Estimates, from a fitted model

Columns: ML-estimated band gap [electron volts]; ML-estimated melting temperature T_m [kelvins]
ZnAl1.2Ga0.8O4 5.69 2000
Lu0.51Tb0.49VO4 3.57 2000
BiAsS4 1.49 840
Sr(GdSe2)2 2.25 1800
CsZrAgO3 3.39 1400
Er3NbH6O10 4.50 1200
Cs2NaInCl5.7Br0.3 4.61 900
ScP2NO5 5.42 1500
CNa2O4Sr 5.57 1400
CaBrI 5.99 1000
Ge0.9Si0.1Se2 2.25 910
LiBi3Cl10 3.35 620
Ca2Ag(PO4)2 [C2/m] 2.12 1400
Cs2Zn3Ge2S8 3.46 1200
TcLa3O8 1.88 2000
RbCuPdS3 1.27 920